Surrogate-model predictions for possibly hypothetical materials (not first-principles results)

We ran ML-PBEsol + spin-orbit coupling on orthorhombic Mn₅SiP₂ [Immm] and found that its intrinsic resistivity at 300 K is 74 micro-ohm cm. We ran ML-r²SCAN on Co3Sn4 [R-3m] and found that its intrinsic resistivity at 300 K is 17.7 micro-ohm cm. We ran ML-PBEsol + spin-orbit coupling on trigonal Tc₂FeTi₄Zr₂O₁₀ [P-31m] and found that its intrinsic resistivity at 300 K is 90 micro-ohm cm. When cubic Ga₂Ni₆Gd₃ [Im-3m] is calculated with ML-GGA-PBEsol, the intrinsic resistivity at 300 K is 102 micro-ohm cm. We ran ML-PBEsol + spin-orbit coupling on rhombohedral TaScN₂ [R-3m] and found that its intrinsic resistivity at 300 K is 19.8 micro-ohm cm. We ran ML-r²SCAN on tetragonal Mo₅Zr₆Hf [P4/mmm] and found that its intrinsic resistivity at 300 K is 41.1 micro-ohm cm. When trigonal MgThY₅N₅ [P-3m1] is calculated with ML-r²SCAN, the intrinsic resistivity at 300 K is 34.1 micro-ohm cm. When cubic Hf₂MgS₄ [Fd-3m] is calculated with ML-r²SCAN, the intrinsic resistivity at 300 K is 80 micro-ohm cm. When tetragonal Ba₅Ge₂Si [I4/mcm] is calculated with ML-r²SCAN, the intrinsic resistivity at 300 K is 187 micro-ohm cm. We ran ML-GGA-PBEsol on rhombohedral Cd₂Zr₅C₃ [R-3m] and found that its intrinsic resistivity at 300 K is 31.6 micro-ohm cm. When orthorhombic GaCu₅La₂ [Cmcm] is calculated with ML-PBEsol + spin-orbit coupling, the intrinsic resistivity at 300 K is 80 micro-ohm cm. When cubic PtLaSr₂O₆ [Fm-3m] is calculated with ML-r²SCAN, the intrinsic resistivity at 300 K is 104 micro-ohm cm.